Estimated by a model fitted to DFT

| Crystal | Functional | Remark | Separation work [J/m2] |
|---|---|---|---|
| Cmcm SrSn(001) on Pnma SrCaSi(101) | estimated r2SCAN+rVV10 | this method failed a lab check: work of separation | 1.49 |
| rhombohedral Pt₃Te₄ (0001)/cubic FeNi₃ (100) | estimated r2SCAN+rVV10 | - | 2.13 |
| trigonal AgScSe₂ (101̄0)/monoclinic TiS₃ (001) | estimated r2SCAN+rVV10 | - | 0.26 |
| pyrite-type PdAs₂ (100)/L12 CuAu₃ (100) | estimated r2SCAN+rVV10 | - | 2.08 |
| fluorite-type PtIn₂ (110)/hexagonal Ti₂AlC (0001) | estimated r2SCAN+rVV10 | - | 3.34 |
| hexagonal LaZn₅ (112̄1)/scheelite-type ZrGeO₄ (001) | estimated r2SCAN+rVV10 | this method failed a lab check: work of separation | 1.46 |
| cubic SrF₂ (110)/cubic NaCl (110) | estimated r2SCAN+rVV10 | - | 0.67 |
| monoclinic ScNbO₄ (010)/hexagonal BaAgSb (101̄0) | estimated r2SCAN+rVV10 | - | 0.63 |